These calculated values have been blurred a little, so none is exact

approximate HSE gives B on Si's site next to interstitial C in 4H-SiC in P63mc a transition level above valence band (0/-1) of 2.35 eV.

approximate HSE predicts that the hydrogen-hydrogen pair (H(i)–H(i)) in tungstenite (WS2) in #194 has a binding energy (positive if they attract) (Fermi level at mid-gap) of 2.3 eV.